Estimates for ideal, clean interfaces

Formula & Functional & Remark & Work of separation [J m⁻²] \\
\hline
Cmcm HfSi$_2$ (010) deposited on Cmcm ZrSi$_2$ (001) & surrogate r²SCAN+rVV10 & - & 2.9 \\
P$\bar{6}$m2 WN (10$\bar{1}$2) deposited on Fd$\bar{3}$m ZnFe$_2$O$_4$ (100) & surrogate r²SCAN+rVV10 & this method failed a lab check: work of separation & 3.5 \\
P$\bar{3}$m1 PdTe$_2$ (0001) deposited on P2$_1$3 CoSi (111) & surrogate r²SCAN+rVV10 & - & 1.9 \\
Im-3m Mo(111) on Fm-3m Li2S(110) & surrogate r²SCAN+rVV10 & this method failed a lab check: work of separation & 1.5 \\